* Th12Te3Se (space group Cmmm, No. 65), neutral Se monovacancy (VSe): ML-r2SCAN change of the net moment by a vacancy 0.00 μB
* barium gallium oxide (BaGa4O7) (space group C2/c, No. 15), neutral O monovacancy (VO): ML-r2SCAN change of the net moment by a vacancy 0.00 μB
* KBaHfTaO6 (space group P-1), neutral O vacancy: ML-r2SCAN change of the net moment by a vacancy 0.00 μB
* molybdenum zirconium carbide (MoZr3C4) (space group R-3m, No. 166), neutral C monovacancy (VC): ML-r2SCAN change of the net moment by a vacancy 0.01 μB
* Mo3Sb2Te3 (space group C2/m), neutral Te vacancy: ML-r²SCAN+rVV10 change of the net moment by a vacancy 0.00 μB
* LaAg11 intermetallic (space group I41/amd, No. 141), neutral La monovacancy (VLa): ML-r2SCAN change of the net moment by a vacancy 0.00 μB
* Ge4Te2S (space group R-3m, No. 166), neutral S monovacancy (VS): ML-r2SCAN change of the net moment by a vacancy 0.00 μB
* rubidium actinium gold sulfide (Rb3Ac2AuS4) (space group R-3m, No. 166), neutral S monovacancy (VS): ML-r2SCAN change of the net moment by a vacancy 0.00 μB
* sodium mercury selenide (Na2Hg3Se4) (space group Ibam, No. 72), neutral Se monovacancy (VSe): ML-r²SCAN+rVV10 change of the net moment by a vacancy 0.00 μB
* LaFeSiH (space group P4/nmm, No. 129), neutral La monovacancy (VLa): ML-r2SCAN change of the net moment by a vacancy 0.02 μB
* HfSn (space group Pnma), neutral Hf vacancy: ML-r2SCAN change of the net moment by a vacancy 0.00 μB
* cadmium nickel tantalum oxide (Cd2NiTa2O8) (space group C2/c, No. 15), neutral O monovacancy (VO): ML-r²SCAN+U change of the net moment by a vacancy 0.00 μB
* Th3Al6Si4Ni10Rh2 (space group P2/m, No. 10), neutral Th monovacancy (VTh): ML-r2SCAN change of the net moment by a vacancy 0.00 μB
* potassium gold telluride (KAu3Te4) (space group P4/mmm, No. 123), neutral Au monovacancy (VAu): ML-r2SCAN change of the net moment by a vacancy 0.00 μB
* Ba5Ag6Se2S6 (space group P-3m1, No. 164), neutral Ag monovacancy (VAg): ML-r2SCAN change of the net moment by a vacancy 0.00 μB
* BaYPt intermetallic (space group P4/nmm, No. 129), neutral Ba monovacancy (VBa): ML-r2SCAN change of the net moment by a vacancy 0.01 μB
* hafnium titanium nitride (HfTiN2) (space group R-3m, No. 166), neutral Hf monovacancy (VHf): ML-r2SCAN change of the net moment by a vacancy 0.00 μB
* Mn3Cr2Si3O12 garnet, neutral O monovacancy (VO): ML-r²SCAN+U change of the net moment by a vacancy 0.00 μB
* CaZr7Cu2GeSi6As3 (space group R3m, No. 160), neutral Zr monovacancy (VZr): ML-r2SCAN change of the net moment by a vacancy 0.00 μB
* Sc2PtGa3 intermetallic (space group Fmmm, No. 69), neutral Pt monovacancy (VPt): ML-r2SCAN change of the net moment by a vacancy 0.00 μB
* calcium phosphide (CaP3) (space group C2/m, No. 12), neutral Ca monovacancy (VCa): ML-r2SCAN change of the net moment by a vacancy 0.00 μB
* zirconium tantalum carbide (ZrTaC) (space group Pmmn, No. 59), neutral Zr monovacancy (VZr): ML-r2SCAN change of the net moment by a vacancy 0.00 μB
* Ni2RhSi (space group Fm-3m), neutral Rh vacancy: ML-r2SCAN change of the net moment by a vacancy -0.05 μB
* barium yttrium bismuth oxide (Ba3YBi2O9) (space group P-3m1, No. 164), neutral O monovacancy (VO): ML-r2SCAN change of the net moment by a vacancy 0.00 μB